Estimated by a model fitted to DFT

KZnF3(110)/InGaO3(11-20) stack; ML-r2SCAN+rVV10; work of separation 1.18 J/m²
Be(10-10)/AlGaAs2(100) [zincblende (110)] stack; ML-r2SCAN+rVV10 (remark: this method failed a lab check: work of separation); work of separation 1.49 J/m²
TiAl(101) on TaN-ended Ta2N(10−11) (ε-Fe2N structure); ML-r2SCAN+rVV10 (remark: this method has passed no lab check, and failed one on pairs that react); work of separation 3.1 J/m²
InTe(110)/Ir2Si(001) stack; ML-r2SCAN+rVV10; work of separation 2 J/m²
I41md NbAs(001) on P213 FeSi(100); ML-r2SCAN+rVV10 (remark: this method failed a lab check: work of separation); work of separation 4.42 J/m²
I41md NbP(001) on Fm-3m Pt(111); ML-r2SCAN+rVV10; work of separation 5.52 J/m²
NiAl(110) on top of Co-ended FeSi-structured CoSi(111); ML-r2SCAN+rVV10 (remark: this method has passed no lab check, and failed one on pairs that react); work of separation 3 J/m²
Tl(0001) on NiSi2(110) (fluorite structure); ML-r2SCAN+rVV10 (remark: this method has passed no lab check, and failed one on pairs that react); work of separation 1.22 J/m²
Fm-3m LaS(100) on P42/mnm ZnF2(100); ML-r2SCAN+rVV10 (remark: this method failed a lab check: work of separation); work of separation 1.17 J/m²
Cu3Au(111) on top of TiSi-ended Mn5Si3-structured Ti5Si3(0001); ML-r2SCAN+rVV10 (remark: this method has passed no lab check, and failed one on pairs that react); work of separation 2.84 J/m²
Tb(10-10)/Ti5Si3(10-11) stack; ML-r2SCAN+rVV10; work of separation 2.91 J/m²
MgPd(100)/TiB2(10-11) stack; ML-r2SCAN+rVV10; work of separation 3.05 J/m²
Zr3Ge(100)/BiOI(001) stack; ML-r2SCAN+rVV10 (remark: this method failed a lab check: work of separation); work of separation 1.01 J/m²
I4/mcm Ir3Si(001) on P63mc Ru7B3(10-10); ML-r2SCAN+rVV10; work of separation 4.65 J/m²
In(001)/PtO2(110) stack; ML-r2SCAN+rVV10 (remark: this method failed a lab check: work of separation); work of separation 2.66 J/m²
Mo2B(211)/TiH2(101) stack; ML-r2SCAN+rVV10; work of separation 3.59 J/m²